Surrogate-model predictions

Calculations on interstitial N next to interstitial vanadium (V, which isn't a vacancy) in C (space group Fd-3m) with estimated HSE06 (remark: shallow levels aren't counted) yield a transition level ε(+/0) measured from the VBM of 3.1 eV.
Calculations on a nearest-neighbor pair of a copper interstitial and carbon replacing a zirconium atom in Hf0.5Zr0.5O2 in hafnia's polar orthorhombic form, with Hf and Zr in alternate (001) planes with surrogate HSE06 (remark: shallow levels aren't counted) yield a ε(+1/-1) above the valence band maximum of 3.96 eV.
Calculations on Ta in place of one Zr atom beside S replacing an O atom in monoclinic ZrO2 (space group P21/c) with ML-predicted HSE06 (remark: shallow levels aren't counted) yield a ε(+7/+5) referenced to the valence band edge of 0.81 eV.
With surrogate HSE06, we obtain for the nearest-neighbour configuration of the Pd-on-C substitution and one Mo atom in place of a host C atom in 4H-SiC (space group P63mc) (remark: shallow levels aren't counted) a thermodynamic charge transition level (-1/-2) from the valence band of 2.95 eV.
With ML-estimated HSE06, we obtain for calcium at a gallium site next to substitutional zinc on the indium sublattice in In0.5Ga0.5As, with In and Ga in alternate (001) planes (the real alloy is mostly random) (remark: shallow levels aren't counted) a ε(-1/-2) above the valence band maximum of 0.26 eV.
With surrogate HSE06, we obtain for Fe on Al's site next to interstitial Co in alpha-Al2O3 (space group R-3c) (remark: shallow levels aren't counted) a location of ε(-1/-2) above the valence band edge of 7.43 eV.
Calculations on a complex of substitutional Cu on the La sublattice and S in place of one O atom in rhombohedral LaAlO3 with ML-HSE06 (remark: shallow levels aren't counted) yield a E(+6/+4) − E_VBM of 0.37 eV.
Calculations on P on Si's site next to Sn on Si's site in β-Si3N4 (space group P63/m) with estimated HSE06 (remark: shallow levels aren't counted) yield a -1/-3 level, VBM-referenced of 4.81 eV.
Calculations on scandium replacing a hafnium atom beside substitutional rhenium on the hafnium sublattice in polar orthorhombic HfO2 with ML-predicted HSE06 (remark: shallow levels aren't counted) yield a thermodynamic charge transition level (-1/-2) from the valence band of 4.78 eV.
With ML-estimated HSE06, we obtain for Sn on Zn's site next to interstitial Mn in zinc-blende ZnS (space group F-43m) (remark: shallow levels aren't counted) a transition level above valence band (0/-1) of 2.88 eV.
Calculations on a complex of an Y atom occupying a Ga site and an extra, interstitial Co atom in hexagonal GaN with estimated HSE06 (remark: shallow levels aren't counted) yield a ε(+3/+2) − E_V of 0.12 eV.
Calculations on Cl on F's site next to interstitial C in fluorite CaF2 with ML-HSE06 (remark: shallow levels aren't counted) yield a (+4/+2) level measured from the valence band maximum of 2.82 eV.
Calculations on the C_O substitutional defect adjacent to an interstitial Be atom in wurtzite ZnO (space group P63mc) with ML-HSE06 (remark: shallow levels aren't counted) yield a transition level for +1/0 relative to the VBM of 2.4 eV.
Calculations on a complex of the Re-on-Ce substitution and a single Na interstitial at nearest-neighbour separation in ceria (CeO2) with ML-estimated HSE06 (remark: shallow levels aren't counted) yield a ε(0/-1) − E_V of 3.13 eV.
Calculations on the B_In-O_P complex in zinc-blende InP with ML-HSE06 (remark: shallow levels aren't counted) yield a ε(+1/0) − E_V of 1.22 eV.
With ML-estimated HSE06, we obtain for substitutional W on the Ga sublattice next to a Cr atom at an interstitial site in zinc-blende GaAs (remark: shallow levels aren't counted) a +1/0 charge-state transition energy above the VBM of 0.98 eV.